Estimates for ideal, clean interfaces

{"formula": "Ima2 Ca2Al2O5(010) on Pnma LaYO3(001)", "xc": "surrogate r2SCAN+rVV10", "work of separation [J/m²]": 1.83}
{"formula": "Pm-3m MgPd (110) deposited on P212121 Ag2SiO3 (011)", "xc": "surrogate r2SCAN+rVV10", "remark": "this method failed a lab check: work of separation", "work of separation [J/m²]": 2.19}
{"formula": "Cmcm SrSn(001) on Pm-3m LaB6(111)", "xc": "surrogate r2SCAN+rVV10", "work of separation [J/m²]": 0.98}
{"formula": "R-3m Sb (0001) deposited on P4/mmm TiAl (101)", "xc": "surrogate r2SCAN+rVV10", "work of separation [J/m²]": 1.28}
{"formula": "Pm-3m ScPt (110) deposited on Fm-3m HfC (100)", "xc": "surrogate r2SCAN+rVV10", "work of separation [J/m²]": 2.37}
{"formula": "Pm-3m Ti3AlC (100) deposited on Pna21 BiInO3 (110)", "xc": "surrogate r2SCAN+rVV10", "remark": "this method failed a lab check: work of separation", "work of separation [J/m²]": 2.64}
{"formula": "P63/mmc Hf3Al3C5 (0001) deposited on I4/mcm Ta2Ni (110)", "xc": "surrogate r2SCAN+rVV10", "work of separation [J/m²]": 3.86}
{"formula": "Pnma NiGe (011) deposited on Pm-3m ZrRu (100)", "xc": "surrogate r2SCAN+rVV10", "work of separation [J/m²]": 3.8}
{"formula": "Fm-3m LiF (100) deposited on I-42d ZnGeAs2 (100)", "xc": "surrogate r2SCAN+rVV10", "work of separation [J/m²]": 0.16}
{"formula": "Pm-3m ScAl3 (100) deposited on I41/amd ScPO4 (110)", "xc": "surrogate r2SCAN+rVV10", "remark": "this method failed a lab check: work of separation", "work of separation [J/m²]": 0.79}
{"formula": "P-31m Ta2N (10-10) deposited on I4/mmm Pa (101)", "xc": "surrogate r2SCAN+rVV10", "work of separation [J/m²]": 4.63}
{"formula": "Fm-3m Au (110) deposited on C2/m TiO (20-1)", "xc": "surrogate r2SCAN+rVV10", "work of separation [J/m²]": 2.62}
{"formula": "P-421c Pd4Se(100) on I-42d CuBSe2(101)", "xc": "surrogate r2SCAN+rVV10", "remark": "this method failed a lab check: work of separation", "work of separation [J/m²]": 2.06}
{"formula": "P21/c MoO2(010) on I4/mmm NbPd3(112)", "xc": "surrogate r2SCAN+rVV10", "work of separation [J/m²]": 2.07}
{"formula": "P63/mmc InSe (0001) deposited on Fm-3m HfO2 (111)", "xc": "surrogate r2SCAN+rVV10", "work of separation [J/m²]": 0.26}
{"formula": "I-4 Zr3Te (110) deposited on P-6m2 ZrTe (10-10)", "xc": "surrogate r2SCAN+rVV10", "work of separation [J/m²]": 2.19}
{"formula": "Fd-3m LaRh2 (111) deposited on P63/mmc Nb2GaC (0001)", "xc": "surrogate r2SCAN+rVV10", "work of separation [J/m²]": 3.38}
{"formula": "Fm-3m NdTe (100) deposited on R32 Ni3Se2 (01-12)", "xc": "surrogate r2SCAN+rVV10", "work of separation [J/m²]": 1.26}
{"formula": "P42/mnm MoO2 (101) deposited on P63/mmc Na3P (0001)", "xc": "surrogate r2SCAN+rVV10", "remark": "this method failed a lab check: work of separation", "work of separation [J/m²]": 0.96}
{"formula": "Fd-3m LaNi2 (111) deposited on Pm-3m LaPd3 (111)", "xc": "surrogate r2SCAN+rVV10", "work of separation [J/m²]": 2.27}
{"formula": "Im-3m Fe (110) deposited on Pmmn TaNi3 (010)", "xc": "surrogate r2SCAN+rVV10", "work of separation [J/m²]": 4.56}
{"formula": "Fm-3m Co2MnSi(110) on I4/mmm NbGa3(001)", "xc": "surrogate r2SCAN+rVV10", "work of separation [J/m²]": 3.59}
{"formula": "Fm-3m TaN(100) on I4/mmm CaO2(001)", "xc": "surrogate r2SCAN+rVV10", "remark": "this method failed a lab check: work of separation", "work of separation [J/m²]": 2.6}
{"formula": "P63/mmc Ho(10-10) on I4/mmm TiAl3(001)", "xc": "surrogate r2SCAN+rVV10", "work of separation [J/m²]": 2.95}
{"formula": "R-3m Ba2NF (10-14) deposited on Pm-3m RbGeI3 (110)", "xc": "surrogate r2SCAN+rVV10", "work of separation [J/m²]": 0.36}
{"formula": "Pbcn V2C (010) deposited on P-4m2 InGaP2 (100) [zincblende (110)]", "xc": "surrogate r2SCAN+rVV10", "remark": "this method failed a lab check: work of separation", "work of separation [J/m²]": 2.77}
{"formula": "P63/mmc Tm(0001) on Fm-3m Ir(111)", "xc": "surrogate r2SCAN+rVV10", "work of separation [J/m²]": 5.08}
{"formula": "Pm-3m HfRu (111) deposited on P63/mmc Ti3SiC2 (0001)", "xc": "surrogate r2SCAN+rVV10", "work of separation [J/m²]": 4.88}
{"formula": "I41md NbP(001) on P63/m Nb3Se4(11-20)", "xc": "surrogate r2SCAN+rVV10", "work of separation [J/m²]": 2}
{"formula": "Cmcm YGe3 (010) deposited on P63/mmc Zr3Al3C5 (0001)", "xc": "surrogate r2SCAN+rVV10", "work of separation [J/m²]": 2.53}
{"formula": "P6/mmm LaCu2(0001) on F-43m AlSb(111)A", "xc": "surrogate r2SCAN+rVV10", "remark": "this method failed a lab check: work of separation", "work of separation [J/m²]": 1.96}
{"formula": "P6/mmm YGa2 (11-20) deposited on Fm-3m Ag (110)", "xc": "surrogate r2SCAN+rVV10", "work of separation [J/m²]": 1.99}